Estimates for ideal, clean interfaces

a marcasite-type NiSb<sub>2</sub> (110)/orthorhombic FeB (210) stack was studied in estimated r²SCAN+rVV10, where its work of separation equals 2.5 J/m².

Within estimated r²SCAN+rVV10, a tetragonal Ga<sub>2</sub>AsP (001) [zincblende (100)]/B1 KI (100) stack is found to have a work of separation of 0.3 J/m².

Y (0001) on top of TaN-terminated Ta<sub>2</sub>N (10−11) was studied in estimated r²SCAN+rVV10 (remark: this method has passed no lab check, and failed one on pairs that react), where its work of separation equals 3.1 J/m².

Within estimated r²SCAN+rVV10, a tetragonal MnIr (110)/orthorhombic Pd<sub>7</sub>Se<sub>4</sub> (100) stack is found to have a work of separation of 3.2 J/m².

Within estimated r²SCAN+rVV10, a cubic LaS (100)/defect chalcopyrite ZnIn<sub>2</sub>Se<sub>4</sub> (100) stack (remark: this method failed a lab check: work of separation) is found to have a work of separation of 1.1 J/m².

a cubic CoSi<sub>2</sub> (111)/CrB-type TaB (010) stack was studied in estimated r²SCAN+rVV10, where its work of separation equals 4.7 J/m².

Within estimated r²SCAN+rVV10, Fd-3m LuIr2(111) on P213 CoSi(111) is found to have a work of separation of 4 J/m².

a hexagonal Zr (10-10)/tetragonal Ag<sub>2</sub>BaGeS<sub>4</sub> (100) stack was studied in estimated r²SCAN+rVV10 (remark: this method failed a lab check: work of separation), where its work of separation equals 2.4 J/m².

a B2 TiRe (100)/tetragonal Fe<sub>2</sub>B (001) stack was studied in estimated r²SCAN+rVV10, where its work of separation equals 5.1 J/m².

Within estimated r²SCAN+rVV10, a hexagonal TaSi<sub>2</sub> (10-10)/cubic K<sub>2</sub>Se (110) stack (remark: this method failed a lab check: work of separation) is found to have a work of separation of 1.1 J/m².

Within estimated r²SCAN+rVV10, a cubic AgBr (111)/monoclinic AlNbO<sub>4</sub> (001) stack is found to have a work of separation of 0.3 J/m².

Al (001) on top of SrF<sub>2</sub> (110) was studied in estimated r²SCAN+rVV10 (remark: this method failed a lab check: a work of adhesion's change between two substrates), where its work of separation equals 0.4 J/m².

Within estimated r²SCAN+rVV10, a trigonal TiSe<sub>2</sub> (0001)/monoclinic TaSb<sub>2</sub> (20-1) stack is found to have a work of separation of 0.4 J/m².

a rhombohedral AlF<sub>3</sub> (10-14)/cubic AgCl (110) stack was studied in estimated r²SCAN+rVV10, where its work of separation equals 0.6 J/m².

a hexagonal Zr<sub>3</sub>Al<sub>3</sub>C<sub>5</sub> (0001)/tetragonal Ta<sub>2</sub>B (001) stack was studied in estimated r²SCAN+rVV10, where its work of separation equals 3.1 J/m².

a WC-type ZrTe (10-10)/cubic GaSb (110) stack was studied in estimated r²SCAN+rVV10 (remark: this method failed a lab check: work of separation), where its work of separation equals 0.3 J/m².

Within estimated r²SCAN+rVV10, a trigonal MgI<sub>2</sub> (0001)/hexagonal CaIn<sub>2</sub>P<sub>2</sub> (0001) stack is found to have a work of separation of 0.4 J/m².

Within estimated r²SCAN+rVV10, an orthorhombic Pt<sub>2</sub>Ge<sub>3</sub> (100)/InSe (0001) [P6<sub>3</sub>/mmc] stack (remark: this method failed a lab check: work of separation) is found to have a work of separation of 0.8 J/m².

I4/mcm Ta2Si(101) on Pm-3m TiRe(111) was studied in estimated r²SCAN+rVV10, where its work of separation equals 5.5 J/m².

P42/mnm RuO2(100) on Fd-3m LiZn(110) was studied in estimated r²SCAN+rVV10, where its work of separation equals 3 J/m².

Within estimated r²SCAN+rVV10, a stannite Cu<sub>2</sub>CdSnTe<sub>4</sub> (001)/cubic BaO (100) stack is found to have a work of separation of 0.4 J/m².

Within estimated r²SCAN+rVV10, a tetragonal Zr<sub>2</sub>Ni (211)/cubic HfRu (100) stack is found to have a work of separation of 5.2 J/m².

an orthorhombic Ru<sub>5</sub>Si<sub>3</sub> (110)/orthorhombic V<sub>2</sub>MoO<sub>8</sub> (010) stack was studied in estimated r²SCAN+rVV10 (remark: this method failed a lab check: work of separation), where its work of separation equals 2.4 J/m².

Within estimated r²SCAN+rVV10, a hexagonal AuSn (10-10)/orthorhombic Na<sub>3</sub>AgO<sub>2</sub> (001) stack (remark: this method failed a lab check: work of separation) is found to have a work of separation of 0.9 J/m².

a tetragonal TaTe<sub>4</sub> (100)/cubic Co<sub>2</sub>MnSi (111) stack was studied in estimated r²SCAN+rVV10, where its work of separation equals 2.1 J/m².

Within estimated r²SCAN+rVV10, a hexagonal La<sub>10</sub>Si<sub>8</sub>O<sub>3</sub> (10-10)/tetragonal ZnF<sub>2</sub> (101) stack (remark: this method failed a lab check: work of separation) is found to have a work of separation of 1.4 J/m².

R-3m CdCl2(0001) on C2/c NdNbO4(22-1) was studied in estimated r²SCAN+rVV10, where its work of separation equals 0.6 J/m².

Ir (001) on top of SnO2-terminated BaSnO<sub>3</sub> (001) was studied in estimated r²SCAN+rVV10 (remark: this method failed a lab check: a work of adhesion's change between two substrates), where its work of separation equals 2.4 J/m².

a tetragonal NbP (101)/cubic NbN (100) stack was studied in estimated r²SCAN+rVV10, where its work of separation equals 2.3 J/m².

a cubic TiIr<sub>3</sub> (110)/perovskite GdScO<sub>3</sub> (110) stack was studied in estimated r²SCAN+rVV10 (remark: this method failed a lab check: work of separation), where its work of separation equals 2.1 J/m².

Within estimated r²SCAN+rVV10, Pm-3m TiIr3(110) on Fd-3m Si(110) (remark: this method failed a lab check: work of separation) is found to have a work of separation of 5 J/m².

Within estimated r²SCAN+rVV10, Na (110) on top of MoB (110) (remark: this method has passed no lab check, and failed one on pairs that react) is found to have a work of separation of 1.5 J/m².